Machine-learning estimates, not calculations

compound & functional & remark & result \\
\hline
film of HfMo$_{2}$ (100) on VB (010) & surrogate r²SCAN+rVV10 & - & work of separation (WoS) 4.9 J/m2 \\
film of ThSe (100) on MoGe$_{2}$ (001) & surrogate r²SCAN+rVV10 & - & work of separation (WoS) 2.18 J/m2 \\
P6/mmm YCu5(0001) on I4/mmm In(101) & surrogate r²SCAN+rVV10 & - & work of separation (WoS) 2.19 J/m2 \\
film of PtGe (001) on Li$_{3}$P (0001) & surrogate r²SCAN+rVV10 & this method failed a lab check: work of separation & work of separation (WoS) 1.29 J/m2 \\
film of NbIr$_{3}$ (110) on Nb$_{2}$O$_{5}$ (100) & surrogate r²SCAN+rVV10 & this method failed a lab check: work of separation & work of separation (WoS) 2.31 J/m2 \\
Cmcm CaAg(001) on Immm Rb2PtS2(011) & surrogate r²SCAN+rVV10 & this method failed a lab check: work of separation & work of separation (WoS) 0.58 J/m2 \\
Pnma Ba3GeO(010) on Fm-3m CaO(100) & surrogate r²SCAN+rVV10 & - & work of separation (WoS) 0.61 J/m2 \\
film of LaSb$_{5}$O$_{12}$ (10$\bar{1}$4) on tetragonal ZrO$_{2}$ (100) & surrogate r²SCAN+rVV10 & - & work of separation (WoS) 1.46 J/m2 \\
film of NbGa$_{3}$ (001) on Cr$_{3}$C$_{2}$ (100) & surrogate r²SCAN+rVV10 & - & work of separation (WoS) 3.98 J/m2 \\
film of FePd (101) on ZrTe$_{3}$ (10$\bar{1}$) & surrogate r²SCAN+rVV10 & - & work of separation (WoS) 1.61 J/m2 \\
P63/mmc Lu(0001) on Fm-3m MgS(100) & surrogate r²SCAN+rVV10 & this method failed a lab check: work of separation & work of separation (WoS) 1.42 J/m2 \\
film of TaN (11$\bar{2}$0) [P$\bar{6}$m2] on LaOCl (001) & surrogate r²SCAN+rVV10 & this method failed a lab check: work of separation & work of separation (WoS) 0.71 J/m2 \\
film of Au (110) on Er (10$\bar{1}$0) & surrogate r²SCAN+rVV10 & - & work of separation (WoS) 3.71 J/m2 \\
film of SrRuO$_{3}$ (010) on TlBr (110) & surrogate r²SCAN+rVV10 & this method failed a lab check: work of separation & work of separation (WoS) 0.71 J/m2 \\
film of Ta$_{3}$B$_{2}$ (100) on NiSb (10$\bar{1}$0) & surrogate r²SCAN+rVV10 & - & work of separation (WoS) 3.05 J/m2 \\
film of HfB$_{2}$ (10$\bar{1}$1) on Ti$_{3}$Al (10$\bar{1}$0) & surrogate r²SCAN+rVV10 & - & work of separation (WoS) 4.18 J/m2 \\
film of Zr$_{3}$Al$_{3}$C$_{5}$ (0001) on PdCoO$_{2}$ (0001) & surrogate r²SCAN+rVV10 & - & work of separation (WoS) 5.45 J/m2 \\
anti-rutile-structured Ti$_{2}$N (110)–CuPd (110) interface & surrogate r²SCAN+rVV10 & this method has passed no lab check, and failed one on pairs that react & interfacial cleavage energy 3.66 J/m2 \\
film of Au (111) on Rh (111) & surrogate r²SCAN+rVV10 & - & work of separation (WoS) 3.14 J/m2 \\
film of Ti$_{2}$AlC (0001) on cubic CuI (111)A & surrogate r²SCAN+rVV10 & this method failed a lab check: work of separation & work of separation (WoS) 1.43 J/m2 \\
Pm-3m HoRh(110) on I-42d SiO2(110) & surrogate r²SCAN+rVV10 & this method failed a lab check: work of separation & work of separation (WoS) 2.61 J/m2 \\
Fe2P-structured Pd$_{2}$Si (11$\bar{2}$1)–CuAu (101) interface & surrogate r²SCAN+rVV10 & this method has passed no lab check, and failed one on pairs that react & interfacial cleavage energy 2.66 J/m2 \\
P42/mnm TiO2(100) on Fm-3m K2O(111) & surrogate r²SCAN+rVV10 & - & work of separation (WoS) 0.5 J/m2 \\
R-3m AgScO2(01-12) on P4/nmm NdSF(001) & surrogate r²SCAN+rVV10 & - & work of separation (WoS) 0.87 J/m2 \\
film of Rb$_{2}$HgO$_{2}$ (001) on RuP$_{2}$ (101) & surrogate r²SCAN+rVV10 & - & work of separation (WoS) 0.38 J/m2 \\
film of 6H SiC (10$\bar{1}$0) on Ba$_{2}$PbO$_{4}$ (001) & surrogate r²SCAN+rVV10 & - & work of separation (WoS) 1.47 J/m2 \\
P6/mmm ThNi2(0001) on P63/mmc NiSb(0001) & surrogate r²SCAN+rVV10 & - & work of separation (WoS) 4.5 J/m2 \\
film of ThN (111) on GaPO$_{4}$ (0001) & surrogate r²SCAN+rVV10 & this method failed a lab check: work of separation & work of separation (WoS) 3.42 J/m2 \\
film of TaC (100) on Zr (10$\bar{1}$1) & surrogate r²SCAN+rVV10 & - & work of separation (WoS) 3.67 J/m2 \\
film of ScRh$_{3}$ (111) on Ni$_{3}$S$_{2}$ (10$\bar{1}$1) & surrogate r²SCAN+rVV10 & - & work of separation (WoS) 2.79 J/m2 \\
film of MoP$_{2}$ (010) on hexagonal NbN (10$\bar{1}$1) & surrogate r²SCAN+rVV10 & - & work of separation (WoS) 2.62 J/m2 \\
Pnna BiTaO4(010) on R-3m LiCoO2(0001) & surrogate r²SCAN+rVV10 & - & work of separation (WoS) 1.55 J/m2 \\